Neural-network predictions for real and hypothetical materials

non-crystalline Ti-Zn-Ta-La-O (cation ratio Ti:Zn:Ta:La = 64:24:8:4) by ML-r2SCAN+rVV10 (remark: a learned potential made the glass) => Young's modulus (Y) 113 GPa
ScInAl2O6 (space group P-3m1), (10-10) surface by ML-r2SCAN+rVV10 => valence band maximum below the vacuum level 6.19 eV
ScNiPtBi (space group F-43m) by ML-r²SCAN => bulk modulus B 127 GPa
ZrIn2 (space group I4_1/amd) by ML-r²SCAN => electrical resistivity at 300 K 23.8 micro-ohm cm
Zr5Hg2In (space group P-3m1) by ML-HSE => predicted energy band gap 0.00 eV
Ge3N4 (space group Fd-3m), point defect Ge(N) by ML-r2SCAN with HSE06 band edges (remark: further charges may be stable) => (0/+1) defect level above the top of the valence band 2.13 eV
Sr3Pt4Si4(011) surface (space group Immm) by ML-r²SCAN => vacuum work function 2.47 eV
non-crystalline Ta-Sr-La-O (cation ratio Ta:Sr:La = 44:42:14) by ML-r2SCAN+rVV10 (remark: a learned potential made the glass) => ρ 6.40 g/cm^3
ZnNiIn2 (space group Cmcm), In and Ni on each other's sites, charge: 0 by ML-r²SCAN => swap energy ΔE_swap for two nearby atoms 1.57 eV
ScTiPt2 (space group Pmm2) by ML-GGA-PBEsol => electrical resistivity at 300 K 30.6 micro-ohm cm
ZnxMg1−xSe (x = 0.75)/InxAl1−xP (x = 0.125) heterostructure on GaAs(001) by ML-HSE06 + SOC (remark: this method failed a lab check) => conduction band offset E_c(second layer) − E_c(first layer) -0.22 eV
ordered In1.5Al0.5O3 (space group R-3), point defect F(i) by an ML model of the study of a defect (r2SCAN, against HSE06's band edges) (remark: further charges may be stable) => defect formation energy for a midgap Fermi level, minimized over the allowed atomic chemical potentials 2.78 eV
GaAlTiO5 (space group Pnma) by ML-HSE => predicted energy band gap 4.92 eV
non-crystalline germanium-silicon-selenium (50 at.% Ge, 16 at.% Si and 34 at.% Se) by ML-r²SCAN (remark: a learned potential made the glass) => total dielectric constant (electronic + ionic) 16.6
stack with a mixed oxide of radium (50%) and zirconium (50%) between amorphous SiO2 and amorphous HfO2 at a coverage of 10.9×10¹⁴ cations/cm² by ML-r²SCAN (remark: a learned potential made the glass; this method failed a lab check; the HfO2 is largely crystalline) => threshold voltage shift ΔV_th -0.739 V
interface between ErAu2 and Si(110) by ML-r²SCAN => interfacial energy 0.82 J/m2
Cu(001)/Sr-terminated SrZrO3(010) interface by ML-r2SCAN+rVV10 (remark: this method failed a lab check) => separation work 1.00 J/m2
Ag3TaTe4 (space group P-43m), point defect V(Ag) (q = 0), Ag-rich by ML-r²SCAN => defect formation enthalpy ΔH_f 0.80 eV
YNiO4 (space group I4122) by ML-r2SCAN+U and HSE06 => optical permittivity ε_opt 5.13
Sr on diamond(001) by ML-r2SCAN with HSE06 band edges (remark: this method failed a lab check) => Schottky barrier height for electrons 4.24 eV
Sc3Zr8N16(10-14) surface (space group R-3m) by ML-r²SCAN => surface energy per unit area 1.30 J/m2
MnSiGa2(100) surface (space group P4/mmm) by ML-r²SCAN => surface energy per unit area 0.88 J/m2
SiO2/HfO2 (amorphous, oxide dipole layer with Cs/Mg = 75/25) by ML-r²SCAN (remark: a learned potential made the glass; this method failed a lab check; the HfO2 is largely crystalline) => threshold voltage shift ΔV_th -1.871 V
Cd7AlSbTe7 (space group Pmm2) by ML-r2SCAN+rVV10 => bulk modulus B 42.1 GPa